Estimates from a network trained on simulations for real and hypothetical materials (not simulated directly)

When ZrNCl monolayer/Pb(100) is calculated with ML-r2SCAN+rVV10 with HSE06 band edges (remark: this method failed a lab check), the n-type SBH is 0.2 eV.
When the zirconium thorium sulfide ZrTh<sub>2</sub>S (Cmcm, orthorhombic) is calculated with ML-DFT-PBEsol, the incompressibility is 91 GPa.
When the (010) facet of cesium strontium cadmium antimonide Cs<sub>2</sub>SrCdSb<sub>2</sub> (Pmc2<sub>1</sub>, orthorhombic) (from the bulk band edges) is calculated with ML-DFT-HSE06, the VBM depth below vacuum is 1.9 eV.
When amorphous In<sub>0.51</sub>Sn<sub>0.33</sub>Si<sub>0.16</sub>O<sub>1.75</sub> is calculated with ML-r2SCAN+rVV10 (remark: a learned potential made the glass), the mass density ρ<sub>m</sub> is 6.1 g/cm³.
When the interface of Al<sub>x</sub>Ga<sub>1−x</sub>As (x = 0.6875) with In<sub>x</sub>Ga<sub>1−x</sub>As (x = 0.1875), coherently strained to (001)-oriented Si is calculated with ML-HSE06+SOC (remark: this method failed a lab check), the barrier height for holes going from Al<sub>0.6875</sub>Ga<sub>0.3125</sub>As to In<sub>0.1875</sub>Ga<sub>0.8125</sub>As is -0.5 eV.
When Cs2Se (P42/mnm) is calculated with ML-r2SCAN and HSE06, the electronic contribution to the dielectric constant is 3.5.
We ran ML-DFT-r2SCAN on the thallium calcium plutonium oxide Tl<sub>4</sub>CaPu<sub>3</sub>O<sub>12</sub> (Im-3m, cubic) and found that its ε(0) is 38.
We ran ML-r2SCAN with HSE06 band edges on F on O's site in Cs3Y(PO4)2 (P21) (remark: further charges may be stable) and found that its acceptor ionization energy (0/−1) is 4.3 eV.
We ran ML-DFT-r2SCAN on the (001) facet of strontium platinum silicide SrPt<sub>2</sub>Si (P4/mmm, tetragonal) and found that its E<sub>vac</sub> − E<sub>F</sub> is 1.7 eV.
When Sr<sub>4</sub>LaAl<sub>2</sub>Co<sub>2</sub>Ge<sub>4</sub>P<sub>2</sub> (P4mm, tetragonal) is calculated with ML-DFT-r2SCAN, the plasma frequency ω<sub>p</sub> is 2.6 eV.
We ran ML-r2SCAN with HSE06's shift on amorphous Ta<sub>0.84</sub>Zn<sub>0.16</sub>O<sub>x</sub> (remark: a learned potential made the glass; this method failed a lab check) and found that its estimated optical band gap (Tauc) is 4.7 eV.
When the point defect V<sub>Ga</sub> in sodium gallium selenide NaGaSe<sub>2</sub> (I-42d, tetragonal) is calculated with ML-DFT-HSE06 (remark: further charges may be stable), the ε(+1/0) − E<sub>v</sub> is 0.9 eV.
When ordered Mg<sub>0.8</sub>Cd<sub>0.2</sub>O (P2<sub>1</sub>/m, monoclinic) is calculated with ML-DFT-HSE06, the electronic contribution to the dielectric constant is 3.4.
We ran ML-r2SCAN+rVV10 with HSE06 band edges on the point defect Li<sub>Zn</sub> in HgZn<sub>4</sub>Te<sub>4</sub>Se (Imm2, orthorhombic) (Δμ at the growth limit of lowest defect ΔH<sub>f</sub>) (remark: further charges may be stable) and found that its formation energy (E<sub>F</sub> = E<sub>g</sub>/2) is 0.0 eV.
When amorphous Si93B7 oxynitride with 70% N is calculated with ML-r2SCAN+rVV10 (remark: a learned potential made the glass), the formation energy is -1.5 eV per atom.
We ran ML-DFT-HSE06 on the calcium cerium nitride CaCe<sub>4</sub>N<sub>6</sub> (C2/m, monoclinic) and found that its estimated energy band gap is 2.3 eV.
We ran ML-DFT-r2SCAN on the Ba-Ca-La-Ag compound BaCa<sub>36</sub>La<sub>2</sub>Ag<sub>15</sub> (Fmmm, orthorhombic) and found that its plasma frequency ω<sub>p</sub> is 2.1 eV.
We ran ML-r2SCAN+rVV10 on Tb<sub>6</sub>InSi<sub>2</sub>Se<sub>3</sub> (C2/m, monoclinic) and found that its plasma frequency ω<sub>p</sub> is 2.6 eV.
We ran ML-DFT-HSE06 on amblygonite (LiAl(PO<sub>4</sub>)F) and found that its estimated energy band gap is 8.4 eV.
We ran ML-DFT-r2SCAN on the (010) facet of Y-Mg-Cu-Pt compound YMg<sub>3</sub>Cu<sub>6</sub>Pt<sub>3</sub> (Immm, orthorhombic) and found that its E<sub>vac</sub> − E<sub>F</sub> is 3.9 eV.
When F-43m GaP(110) on Fm-3m PtIn<sub>2</sub>(110) is calculated with ML-r2SCAN+rVV10 (remark: this method failed a lab check), the interfacial work of separation is 1.3 J m⁻².
When the manganese platinum sulfide Mn<sub>2</sub>PtS<sub>6</sub> (P-62m, hexagonal) is calculated with ML-r2SCAN+rVV10, the estimated energy band gap is 0.5 eV.
When Sr<sub>2</sub>GdCu<sub>2</sub>ScO<sub>7</sub> (Ima2, orthorhombic) is calculated with ML-DFT-r2SCAN, the electron band mass is 1.0 m0.
When the (001) facet of vanadium indium silicide V<sub>2</sub>InSi (P2<sub>1</sub>/m, monoclinic) is calculated with ML-DFT-r2SCAN, the surface energy γ is 0.8 J m⁻².